# Output of a DFT surrogate for known or invented materials (not simulated directly)

formula & space group & method & remark & result \\
\hline
Sc₂Ag₈Ge & No. 71 & ML-r2SCAN & - & rms Fermi velocity 5.36 ×10⁵ m/s \\
Mo₂CP & No. 194 & ML-r2SCAN & - & colour CIELAB (L*) 77.4 \\
Nd₉Am₃Pa₃VO₂₈ & No. 4 & ML-DD-r2SCANH & 4f levels left out & excess of the least direct gap over the band gap by DD-r2SCANH 0.026 eV \\
Y₂RuGe₂ & No. 127 & ML-r2SCAN & - & net moment 0.000 μB per atom \\